Task: estimate the ML-r2SCAN+rVV10 result for the (010) C14H26MgO20S2 surface [P-1].
Answer: specific surface energy 0.24 J/m^2

Q: What does ML-r2SCAN+D4 give for the (201) BeNbTe6 surface [C2/m]?
A: The specific surface energy is 0.16 J/m^2.